Rough figures, taken from calculations and perturbed at random

We ran approximate r2SCAN on Y on the Al site paired with a Al vacancy with charge -3 in Al2O3 (corundum) and found that its energy barrier for diffusion (excluding formation) (in all three dimensions) is 2.6 eV. When Sn atom at an interstitial site with charge +4 in HfO2 (P21/c) (monoclinic) is calculated with approximate r2SCAN, the migration barrier (within the (-1 0 2) plane) is 2.14 eV. When interstitially diffusing Hf in charge state +4 in 4H-SiC is calculated with approximate r2SCAN, the migration barrier (within the (0 0 1) plane) is 2.06 eV. When the W interstitial with charge +1 in CdTe (zinc-blende, unpaired electrons: 3) is calculated with approximate r2SCAN (remark: The search reached its limit of time before it had tried every likely hop, so a lower path is likelier than usual; If the spin changes on the way, to 5 unpaired electrons, the barrier in r2SCAN could be as low as 0.75 eV), the migration enthalpy (in all three dimensions) is 0.94 eV. When Si on interstitial sites in charge state 0 in AlAs (zinc-blende) is calculated with approximate r2SCAN (remark: At the highest saddle the closed shell isn't the lowest electronic state; If the spin changes on the way, to 2 unpaired electrons, the barrier in r2SCAN could be as low as 0.52 eV), the rate-limiting migration barrier (in all three dimensions) is 1.13 eV. When B atom at an interstitial site carrying total charge +1 in wurtzite GaN is calculated with approximate r2SCAN, the diffusion barrier (within the (0 0 1) plane) is 1.68 eV. When migration of interstitial H in MoS2 (P63/mmc) (bulk 2H, charge -1) is calculated with approximate r2SCAN, the rate-limiting migration barrier (within the (0 0 1) plane) is 0.89 eV. We ran approximate r2SCAN on mobile interstitial Ru, q = +2 in GaAs (zinc-blende) (remark: At the highest saddle the closed shell isn't the lowest electronic state; If the spin changes on the way, to 2 unpaired electrons, the barrier in r2SCAN in the smaller cell could be as low as 1.29 eV; If the spin changes on the way, to 4 unpaired electrons, the barrier in r2SCAN in the smaller cell could be as low as 1.36 eV) and found that its migration barrier (in all three dimensions) is 1.68 eV. When vanadium interstitial migration in garnet Y3Al5O12 (net charge +4, unpaired electrons: 1) is calculated with approximate hybrid DFT (HSE06) (remark: In r2SCAN a form with the displaced host atom further from the guest, or the host further rearranged, lies up to 0.2 eV below the lowest compact form), the 3D migration energy barrier Em is 1.36 eV.